Calculated results with some random noise added

Crystal	System	Theory	Binding energy E_b for (Y(Hf)-H(i))^× from Y(Hf)′ + H(i)^• (positive means attraction) [eV]
m-HfO2	Y(Hf)–H(i)	approximate HSE06 hybrid DFT	0.4